Crystal	Space group	Case	Functional	Remark	Result
LaMn2Pt3	No. 63	-	ML-r2SCAN	-	plasma frequency 2.4 eV
Ba2ScGaO5	No. 46	neutral Ba vacancy defect, Ba-rich limit	ML-r2SCAN	-	energy of formation 8.4 eV
SrW6O12	No. 148	(01-12) slab, from the bulk band edges	ML-HSE06	-	ionisation energy 5.6 eV
LaGe2	No. 166	-	ML-r2SCAN	-	ρ(300 K) 48 uOhm cm
monoclinic Ga2O3(100) with a CrB-type NiB(010) overlayer	-	-	ML-r²SCAN+rVV10	this method failed a lab check	ideal work of separation 0.8 J m⁻²
Sr11MgV24O72	No. 6	-	ML-r²SCANh	without LO-TO splitting	ω_max(Γ) 1044 cm^-1
Y2Si7O2	No. 166	-	ML-r2SCAN	-	hole effective mass 0.4 m_e
amorphous Ta85Ti15 oxide	-	-	ML-r²SCAN with HSE06's shift	a learned potential made the glass; this method failed a lab check	estimated Tauc gap energy E_T 4.5 eV
a-SiO2/(Te,Rb)O_x/a-HfO2 (Te:Rb = 75:25 in the interlayer)	-	-	ML-r2SCAN	a learned potential made the glass; this method failed a lab check; the HfO2 is largely crystalline	threshold-voltage change (ΔV_TH) -1.24 V
amorphous Al19Ba12.4Si6.2Sc3.7O58.8	-	-	ML-r²SCAN+rVV10	a learned potential made the glass	ΔE_f -3.3 eV per atom
cubic LiCl(100) deposited on hexagonal YSF(0001)	-	-	ML-r²SCAN+rVV10 with HSE06 band edges	-	E_v(LiCl) - E_v(YSF) -1.3 eV
Na3GdI6	C2	-	ML-r²SCAN+rVV10	-	effective mass of electrons 22 m_e
ScMg2Al	I4/mmm	-	ML-r2SCAN	-	ρ(300 K) 14 uOhm cm
amorphous Zr22.1Ta5.4La3.4Ba3.1O66	-	-	ML-r²SCAN with HSE06's shift	a learned potential made the glass; this method failed a lab check	estimated Tauc gap energy E_T 5.1 eV
MoSi2/ZnO(000-1) Schottky junction	-	-	ML-r2SCAN	-	specific interfacial energy -0.4 J m⁻²
ScRh/GaAs(001) Schottky junction	-	-	ML-r2SCAN	-	specific interfacial energy 0.6 J m⁻²
Rb3AlS3	No. 12	-	ML-r2SCAN	-	static relative permittivity 7
Ti host with O solute at T = 800 K	-	-	ML-r2SCAN	-	grain boundary segregation free energy -0.1 eV
1:2 ordered perovskite Ba3MgNb2O9(11-20) with a cubic ZnGa2O4(100) overlayer	-	-	ML-r²SCAN+rVV10	this method failed a lab check	ideal work of separation 2.4 J m⁻²
MnRuAl3	No. 123	-	ML-r2SCAN	-	formation enthalpy -0.5 eV per atom
BaSrTiF6	Pc	-	ML-r²SCAN+U and HSE06	-	electronic dielectric constant 2.3
amorphous Al16.1Hf13La10.2O51N9.7	-	-	ML-r²SCAN+rVV10	a learned potential made the glass	volumetric mass density 6.4 g/cc
Zr3Ti2Sb3	No. 193	(0001) slab	ML-r2SCAN	-	work function 3.4 eV
CaCoMn2O6	C2/c	-	ML-r2SCAN	-	bulk elastic modulus 122 GPa